Properties predicted by machine learning (not simulated directly):

crystal & space group & case & functional & remark & (0/1+) thermodynamic transition level above the valence band edge [eV] \\
\hline
ThTeF2 & P4/nmm & vacancy on the F sublattice (V_F) & ML-DD-RSH-CAM & further charges may be stable & 1.6 \\
GaBa2Se4 & P21/c & F incorporated on the Se sublattice (F_Se) & ML-hybrid DFT (HSE06) & further charges may be stable & 1.2 \\
BeZnMgO3 & Cc & vacancy on the O sublattice (V_O) & ML-hybrid DFT (HSE06) & further charges may be stable & 2.6 \\
Rb2Pt(CN)4 (rubidium tetracyanoplatinate) & Imma & interstitial H (H_i) & ML-hybrid DFT (HSE06) & further charges may be stable & 2.4 \\
Y2CSe & R-3m & Y-on-C antisite (Y_C) & ML-r2SCAN with HSE06 band edges & further charges may be stable & 0.5 \\
Ge3Si13 & P1 & P incorporated on the Ge sublattice (P_Ge) & ML-hybrid DFT (HSE06) & further charges may be stable & 1.1 \\
IrSbTe & P213 & interstitial H (H_i) & ML-DD-RSH-CAM & further charges may be stable & 1.1 \\
LuTaO4 (lutetium tantalate) & P2/c & W incorporated on the Ta sublattice (W_Ta) & ML-hybrid DFT (HSE06) & further charges may be stable & 3.8 \\
SnTiO4 & Pnc2 & Sn self-interstitial (Sn_i) & ML-r2SCAN with HSE06 band edges & further charges may be stable & 3.8 \\
RuPS & P21/c & F incorporated on the S sublattice (F_S) & ML-DD-RSH-CAM & further charges may be stable & 0.3 \\
MoO2F2 (molybdenum difluoride dioxide) & R32 & Nb incorporated on the Mo sublattice (Nb_Mo) & ML-r2SCAN with HSE06 band edges & further charges may be stable & 1.6 \\
SrGa2O4 & P21/c & La on Sr's site & ML-r2SCAN with HSE06 band edges & further charges may be stable & 4.7 \\